README: all listed values are machine-learned estimates of what the stated method would give and should not be cited as calculations or measurements. Some random noise has been added.

At the ML-predicted DFT-HSE06 level, the association energy (neutral pair from neutral constituents, energy released on pairing) for a complex of a substitutional Ga atom and the Ag interstitial in Ge is 1.36 eV.
We consider the strontium-fluorine pair (Sr_{Si}–F_{O}) in sinoite (Si2N2O), for which the ML-predicted DFT-HSE06 binding energy (neutral pair from neutral constituents, positive means attraction) is 6.5 eV.
Entry for iridium(001) in contact with lanthanum aluminate (112̄0) across an interface containing Cl at an areal density of 12.4 nm^-2 (remark: not checked against measurements): ML-predicted DFT-r2SCAN interfacial work of separation = 0.50 J/m².
For the defect in diamond-cubic Ge (Fd-3m) made by adding an extra Ag atom between lattice sites to a vacancy with three Ga on neighbouring lattice sites (remark: all defects neutral), the interstitial-to-cluster binding energy expected from ML-predicted DFT-HSE06 is 3.53 eV.
At the ML-predicted DFT-r2SCAN level, the bulk-to-interface segregation energy for YGe on silicon(110) with interstitial N at the interface (remark: an idealized interface) is -3.2 eV.
According to ML-predicted DFT-r2SCAN, the segregation energy (final minus initial energy as the dopant leaves the semiconductor interior for the best interface site) for an interstitial Cl atom at the buried interface of aluminum-covered germanium(111) (remark: an idealized interface) equals -2.6 eV.
For Bi substituting for W and one W atom adsorbed on the sheet side by side in tungsten diselenide monolayer, the pair binding strength (energy by which the neutral pair lies below its separate neutral constituents) expected from ML-predicted DFT-HSE06 is about 4.5 eV.
ML-predicted DFT-HSE06 | the vacancy-dopant cluster SiV in diamond-cubic Ge (Fd-3m) after capturing N at an interstitial site (remark: all defects neutral) | incremental interstitial binding energy | 3.57 eV
For a silver interstitial next to a substitutional magnesium impurity at the titanium site in tetragonal SrTiO$_{3}$, the pair binding energy (positive if bound) for neutral pair from neutral constituents expected from ML-predicted DFT-HSE06 is 3.8 eV.
Q: What is the ML-predicted DFT-HSE06 interstitial trapping energy for the complex formed when the Mn interstitial joins a dopant-vacancy complex of composition BV in Ge (remark: all defects neutral)? A: 4.5 eV.
For the complex binding energy (energy cost of separating the pair) for neutral pair from neutral constituents of Li(Ge)–W(Ge) in α-Ge, ML-predicted DFT-HSE06 yields about 1.9 eV.
Evaluating the segregation energy (dopant energy at the best interface site minus that inside the semiconductor) for Cr at an interstitial site at the interface that germanium(001) forms with lead (remark: an idealized interface) with ML-predicted DFT-r2SCAN gives about -1.4 eV.
Entry for an extra Al atom between lattice sites at the interface of lithium on SiGe(001) (remark: an idealized interface): ML-predicted DFT-r2SCAN segregation energy (energy change on moving the dopant from inside the semiconductor to its most stable interface site) = -2.5 eV.
Method: ML-predicted DFT-r2SCAN; property: dopant segregation energy; structure: an extra Mn atom between lattice sites at the plane of contact between tantalum diboride and silicon(001) (remark: an idealized interface); value: about -2.68 eV.
If ML-predicted DFT-HSE06 is used for a C–Re defect pair (C_{i}–Re_{Si}) in β-Si3N4 (P63/m, No. 176), the resulting complex binding energy for neutral pair from neutral constituents (energy released on pairing) is about 3.6 eV.
In the ML-predicted DFT-HSE06 description of a defect pair of a Pt interstitial defect and a H atom occupying a S lattice site in 2H-MoS2 (P63/mmc), the pair binding energy (positive = bound) for neutral pair from neutral constituents is about 1.3 eV.
ML-predicted DFT-HSE06 puts the complex binding energy (neutral pair from neutral constituents, energy cost of separating the pair) for Si on Ge's site next to W on Ge's site in diamond-cubic Ge (Fd-3m) at about 0.6 eV.
If you need the segregation energy (best interface site versus semiconductor bulk, negative values favour pile-up) for an interface between osmium and silicon(111) containing one Ni atom in an interstitial position (remark: an idealized interface), ML-predicted DFT-r2SCAN gives about -2.0 eV.
